Estimates for ideal, clean interfaces

Compound; Functional; Remark; Result
P-62m Pd2Ge(10-10) on Pnma MoGe2(101); ML-estimated r2SCAN+rVV10; -; separation work 2.9 J m⁻²
W(100) [Pm3̄n] on a LaRu₂(100) [Fd3̄m] substrate; ML-estimated r2SCAN+rVV10; -; separation work 4.6 J m⁻²
SrMg(100) [Pm3̄m] on an YF₃(010) [Pnma] substrate; ML-estimated r2SCAN+rVV10; this method failed a lab check: work of separation; separation work 0.6 J m⁻²
Pm-3m Rb3AuO(110) on Fd-3m La2Hf2O7(110); ML-estimated r2SCAN+rVV10; -; separation work 1 J m⁻²
Pm-3m TmAu(100) on Pnma Sr2Si(001); ML-estimated r2SCAN+rVV10; this method failed a lab check: work of separation; separation work 1.8 J m⁻²
NiSb₂(101) [Pnnm] on a PtGe₂(110) [Pnnm] substrate; ML-estimated r2SCAN+rVV10; -; separation work 1.3 J m⁻²
TiSe(101̄0) [P6₃/mmc] on a CdAs₂O₆(101̄0) [P3̄1m] substrate; ML-estimated r2SCAN+rVV10; this method failed a lab check: work of separation; separation work 2.9 J m⁻²
NbGe₂(101̄0) [P6₂22] on a MgI₂(011̄1) [P3̄m1] substrate; ML-estimated r2SCAN+rVV10; this method failed a lab check: work of separation; separation work 0.9 J m⁻²
NiGe(011) [Pnma] on a SrPd₂(111) [Fd3̄m] substrate; ML-estimated r2SCAN+rVV10; -; separation work 2.3 J m⁻²
Al(001)/N-terminated tungsten carbide-type TaN(101̄2); ML-estimated r2SCAN+rVV10; this method has passed no lab check, and failed one on pairs that react; ideal work of separation (W_sep) 2.6 J m⁻²
PtCoO₂(112̄0) [R3̄m] on a Sn(101) [I4₁/amd] substrate; ML-estimated r2SCAN+rVV10; -; separation work 2.1 J m⁻²
NbSb₂(001) [C2/m] on a Zn₂PN₃(100) [Cmc2₁] substrate; ML-estimated r2SCAN+rVV10; this method failed a lab check: work of separation; separation work 1.8 J m⁻²
Ti(101̄1) [P6₃/mmc] on a ThIr₅(101̄0) [P6/mmm] substrate; ML-estimated r2SCAN+rVV10; -; separation work 6.3 J m⁻²
P213 OsSi(110) on C2/m MgV2O6(001); ML-estimated r2SCAN+rVV10; -; separation work 1.4 J m⁻²
TiB₂(101̄1) [P6/mmm] on a Ni₃Sn₄(100) [C2/m] substrate; ML-estimated r2SCAN+rVV10; -; separation work 3.3 J m⁻²
Fm-3m Pt(110) on Pnma YScO3(100); ML-estimated r2SCAN+rVV10; this method failed a lab check: work of separation; separation work 1.9 J m⁻²
YAg(110) [Pm3̄m] on a HfO₂(001) [P4₂/nmc] substrate; ML-estimated r2SCAN+rVV10; this method failed a lab check: work of separation; separation work 1.9 J m⁻²
Ru(0001)/MoB₂(011̄2); ML-estimated r2SCAN+rVV10; this method has passed no lab check, and failed one on pairs that react; ideal work of separation (W_sep) 4.3 J m⁻²
NiMnSb(111) [F4̄3m] on a MoO₂(010) [P2₁/c] substrate; ML-estimated r2SCAN+rVV10; -; separation work 2.2 J m⁻²
P42/n Nb3Si(110) on P63/mmc V2AlC(0001); ML-estimated r2SCAN+rVV10; -; separation work 5.1 J m⁻²
Pm(0001) [P6₃/mmc] on a ScRh₃(111) [Pm3̄m] substrate; ML-estimated r2SCAN+rVV10; -; separation work 3.5 J m⁻²
C(0001) [P6₃/mmc] on a NbIr(100) [P4/mmm] substrate; ML-estimated r2SCAN+rVV10; -; separation work 1.7 J m⁻²
VB₂(101̄1) [P6/mmm] on a Ho(0001) [P6₃/mmc] substrate; ML-estimated r2SCAN+rVV10; -; separation work 3.6 J m⁻²
NbGe₂(101̄0) [P6₂22] on an YCo₅(101̄0) [P6/mmm] substrate; ML-estimated r2SCAN+rVV10; -; separation work 4 J m⁻²